Surrogate-model predictions

Q: What does ML-estimated HSE06 hybrid DFT give for the (Y_Ga–Be_Ga) defect complex in beta-Ga₂O₃ [C2/m, No. 12]?
A: The E_bind (isolated defects minus complex) for Fermi energy at the conduction band edge is 0.26 eV.

Q: What does estimated HSE06 hybrid DFT give for Br on O's site next to Zn on Si's site in α-quartz SiO2 [P3221]?
A: The E_bind (isolated defects minus complex) for Fermi energy at the conduction band edge is -0.3 eV.

Task: estimate the ML-estimated HSE06 hybrid DFT result for the (W_Hf–C_O) defect complex in monoclinic HfO₂ (remark: shallow levels aren't counted).
Answer: acceptor ionization energy (0/1-) 3.77 eV

Task: estimate the ML-predicted r2SCAN meta-GGA result for phosphorus diffusing interstitially in hexagonal OZn [P6₃mc, No. 186] (wurtzite, charge state +1).
Answer: migration barrier 1.09 eV

Q: What does estimated HSE06 hybrid DFT give for the (Crᵢ–Hf_Be) defect complex in alpha-BeO?
A: The E_bind (isolated defects minus complex) for Hf_Be•• + Crᵢ× → (Hf_Be-Crᵢ)•• is 1.21 eV.

Q: What does ML-predicted HSE06 hybrid DFT give for Ag on Mo's site next to Li on Mo's site in 2H-MoS2 [P63/mmc] (remark: shallow levels aren't counted)?
A: The transition level ε(2-/3-) measured from the VBM is 1.21 eV.

Task: estimate the estimated HSE06 hybrid DFT result for the (Mnᵢ–F_Si) defect complex in diamond cubic Si [Fd3̄m, No. 227].
Answer: E_bind (isolated defects minus complex) for F_Si× + Mnᵢ• → (F_Si-Mnᵢ)• 2.04 eV

Task: estimate the ML-HSE06 hybrid DFT result for Ge on Al's site next to Li on Al's site in rhombohedral LaAlO3 [R-3c] (remark: shallow levels aren't counted).
Answer: transition level ε(3+/2+) measured from the VBM 0.04 eV

Q: What does ML-estimated HSE06 hybrid DFT give for the (Beᵢ–Si_Zr) defect complex in monoclinic O₂Zr (remark: shallow levels aren't counted)?
A: The acceptor ionization energy (0/1-) is 4.98 eV.

Task: estimate the estimated HSE06 hybrid DFT result for Hf on Cd's site next to interstitial Na in zinc-blende CdTe [F-43m] (remark: shallow levels aren't counted).
Answer: transition level ε(3+/1+) measured from the VBM 1.12 eV

Q: What does ML-estimated r2SCAN meta-GGA give for arsenic diffusing interstitially in monoclinic ordered Hf₀.₅Zr₀.₅O₂ [Pc, No. 7] (ordered ferroelectric, charge state +3)?
A: The migration barrier is 1.84 eV.

Task: estimate the ML-HSE06 hybrid DFT result for the (Fᵢ–V_C) defect complex in 4H-CSi.
Answer: E_bind (isolated defects minus complex) for V_C•• + Fᵢ′ → (V_C-Fᵢ)• 2.82 eV

Task: estimate the ML-HSE06 hybrid DFT result for tungsten diffusing interstitially in cubic In₂O₃ [Ia3̄, No. 206] (bixbyite, charge state +6).
Answer: migration barrier 1.73 eV

Q: What does ML-estimated HSE06 hybrid DFT give for I on Ge's site next to interstitial vanadium (V, which isn't a vacancy) in diamond-cubic Ge [Fd-3m] (remark: shallow levels aren't counted)?
A: The transition level ε(2+/1+) measured from the VBM is 0.39 eV.

Q: What does ML-estimated r2SCAN meta-GGA give for lutetium diffusing interstitially in orthorhombic F₃Y [Pnma, No. 62] (orthorhombic, charge state +3)?
A: The migration barrier is 2.01 eV.

Task: estimate the ML-HSE06 hybrid DFT result for the (Fᵢ–As_N) defect complex in alpha-GaN (remark: shallow levels aren't counted).
Answer: transition level ε(3+/2+) measured from the VBM 0.26 eV